# Approximate values from a learned model for real and hypothetical materials

compound	space group	case	theory	specific surface energy [J m⁻²]
trigonal Ba5Al12SnO24 (0001)	No. 143	-	ML-r2SCAN meta-GGA	1.14
monoclinic tantalum trioxide (1 0 1)	No. 14	-	ML-r²SCAN+U	0.77
Y2Sc4O9	P63cm	(11-20) surface	ML-r2SCAN meta-GGA	1.16
trigonal MgV3As4 (10-14)	No. 164	-	ML-r2SCAN meta-GGA	1.00
hexagonal Ba5Hf3S (11-20)	No. 193	-	ML-r2SCAN meta-GGA	0.39
monoclinic Ni5Ag7 (0 0 1)	No. 12	-	ML-r2SCAN meta-GGA	1.02
Mg2Zr2Co11Pt2	F-43m	(331) surface	ML-r2SCAN meta-GGA	2.21
hexagonal Ta2NiP2Rh (10-11)	No. 189	-	ML-r2SCAN meta-GGA	1.81